Neural-network predictions for materials that may not exist

When a substitutional lanthanum impurity at the mercury site in HgCd2Se3 (#9) (in the growth that favours it most) is calculated with ML-r2SCAN+rVV10 with HSE06 band edges (remark: further charges may be stable), the formation energy with the Fermi level at midgap is 1.07 eV.
When a substitutional thallium impurity at the magnesium site in Mg3CdSe4 (#215) is calculated with an ML model of the study of a defect (r2SCAN+rVV10, against HSE06's band edges) (remark: further charges may be stable), the ΔE_f of the defect at midgap under optimal growth conditions for its formation is 0.43 eV.
When a missing copper atom in Tb3Cu3Bi4 (#220) (in the growth that favours it most) is calculated with ML-r2SCAN+rVV10 with HSE06 band edges (remark: further charges may be stable), the formation energy with the Fermi level at midgap is 0.25 eV.
We ran ML-r2SCAN+rVV10 with HSE06 band edges on a substitutional fluorine impurity at the selenium site in Ge2TeSe (#160) (in the growth that favours it most) (remark: further charges may be stable) and found that its formation energy with the Fermi level at midgap is 1.19 eV.